Approximate values: calculated results with some random noise added.

The value we adopt for the approximate r2SCAN+rVV10 with HSE06 band edges hole barrier from MoTeS into WSi2N4 of a vertical WSi2N4/MoTeS heterostructure of monolayers (remark: this method failed a lab check: barrier for holes) is -0.6 eV.
The electron barrier height shift obtained with approximate r2SCAN (VASP, relaxed) for C for Ge in the film (site 17, with 5 Ti, 1 Ge and 3 Si as neighbours) at a contact of amorphous Ti0.50(Si,Ge)0.50 on Si0.5Ge0.5, wide sample 3 is about -0.07 eV.
Based on approximate HSE06, the (0/2+) level's depth below the conduction band minimum for Ta on Hf's site next to interstitial H in HfZrO4 (Pc, an ordered alloy) is estimated at 2.00 eV.
What does approximate r2SCAN give for the work of adhesion Wad for rigid separation of crystalline Zr3Ta/a-HfO2, with 2 O/nm² at the interface (remark: a learned potential made the glass)? 3.82 J/m².
We consider Mo migration by the vacancy mechanism in Ir (Fm-3m, fcc, on Ir's site, paired with a vacancy of Ir), for which the approximate r2SCAN binding energy of the solute-vacancy pair (positive when bound) is -0.1 eV.
Property: minimum energy found with respect to the nearest pair for charge -2 and defect–defect distance 4.45 Å; system: the C_O–Ti_Hf center in monoclinic HfO2 (No. 14); approximate r2SCAN value: 0.60 eV.
If you need the binding energy of the solute-vacancy pair (positive when bound) for vacancy-mediated Ga diffusion on the W sublattice in W, approximate r2SCAN gives 0.49 eV.
In the approximate r2SCAN description of the interface of In0.5Al0.5As on In0.5Ga0.5As(001), the hole barrier from In0.5Al0.5As into In0.5Ga0.5As is about -0.08 eV.
With approximate HSE06, the ΔE_seg (Si0.75Ge0.25 bulk → interface) for substitutional C on Ge or Si sites at the Si/Si0.75Ge0.25(001) heterointerface (1.66×10¹⁴ cm⁻²) (remark: the alloy is an ordered stand-in) is about -0.17 eV.
The n-type Schottky barrier height for RuAl(110) deposited on Sr-ended SrZrO3(010), according to approximate r2SCAN+rVV10 with HSE06 band edges, is 1.9 eV.
For Ge replacing Al or Ga at the interface of Al0.25Ga0.75As grown on GaAs(001) (1.56×10¹⁴ cm⁻²), the energy for Al-site substitution in the Al0.25Ga0.75As interior with respect to the main interfacial site expected from approximate r2SCAN is about 0.1 eV.
The short answer is that the approximate r2SCAN minimum energy found with respect to the nearest pair for charge +2 and defect–defect distance 4.08 Å for F on O's site next to Nb on Ti's site in rutile TiO2 (P42/mnm) (remark: sensitive to the host's soft mode) is -0.29 eV.
Entry for a vertical SnSe2/HfS3 heterostructure of monolayers (remark: this method failed a lab check: barrier for holes): approximate r2SCAN+rVV10 with HSE06 band edges hole barrier from HfS3 into SnSe2 = -0.5 eV.
